Estimates for ideal, clean interfaces

## SrNb₄O₆ (001) (P4/mmm)/LaZn₅ (101̄0) (P6/mmm) stack
ML-predicted r²SCAN+rVV10 results
work of separation per unit area: 1.8 J m⁻²

## YMg (110) (Pm3̄m)/Ta (100) (Im3̄m) stack
ML-predicted r²SCAN+rVV10 results
work of separation per unit area: 2.7 J m⁻²

## YIr₂ (111) (Fd3̄m)/TbMg (110) (Pm3̄m) stack
ML-predicted r²SCAN+rVV10 results
work of separation per unit area: 2.85 J m⁻²

## SrAg₅ (0001) (P6/mmm)/HoAs (100) (Fm3̄m) stack
ML-predicted r²SCAN+rVV10 results
work of separation per unit area: 1.41 J m⁻²

## HoMg (100) (Pm3̄m)/Ti₂InN (0001) (P6₃/mmc) stack
ML-predicted r²SCAN+rVV10 results
work of separation per unit area: 3.08 J m⁻²

## BiSe₂ (100) (C2/m)/AlP (100) (F4̄3m) stack
ML-predicted r²SCAN+rVV10 results
work of separation per unit area: 1.17 J m⁻²

## P6/mmm LaZn5(11-21) on Cmmm Nb5B6(010)
ML-predicted r²SCAN+rVV10 results
work of separation per unit area: 3.33 J m⁻²

## VB (001) (Cmcm)/Nb₂C (100) (Pnma) stack
ML-predicted r²SCAN+rVV10 results
work of separation per unit area: 3.91 J m⁻²